Estimated by a model fitted to DFT

Fm-3m VH2(111) on Fm-3m Li2Te(111)
functional: ML-estimated r²SCAN+rVV10
remark: this method failed a lab check: work of separation
work per unit area to separate the interface into two free surfaces: 0.4 J/m²

Cs$_2$S (001)/CaHBr (001) junction
functional: ML-estimated r²SCAN+rVV10
work per unit area to separate the interface into two free surfaces: 0.2 J/m²

YPd$_3$ (100)/KCl (100) junction
functional: ML-estimated r²SCAN+rVV10
remark: this method failed a lab check: work of separation
work per unit area to separate the interface into two free surfaces: 0.5 J/m²

Hf (0001)–Sn-terminated Ti$_2$SnC (0001) interface
functional: ML-estimated r²SCAN+rVV10
remark: this method has passed no lab check, and failed one on pairs that react
reversible work per unit area to separate the interface into two free surfaces: 3.4 J/m²

W$_2$B (001)/PtSn$_2$ (111) junction
functional: ML-estimated r²SCAN+rVV10
work per unit area to separate the interface into two free surfaces: 2.7 J/m²

RuAl (110)–Sc$_2$Si$_2$O$_7$ (110) interface
functional: ML-estimated r²SCAN+rVV10
remark: this method failed a lab check: a work of adhesion's change between two substrates
reversible work per unit area to separate the interface into two free surfaces: 1.1 J/m²

KTbS$_2$ (10-14)/Cs$_2$O (10-14) junction
functional: ML-estimated r²SCAN+rVV10
work per unit area to separate the interface into two free surfaces: 0.7 J/m²

NdCd (100)/Ta$_2$N (10-10) junction
functional: ML-estimated r²SCAN+rVV10
work per unit area to separate the interface into two free surfaces: 3.2 J/m²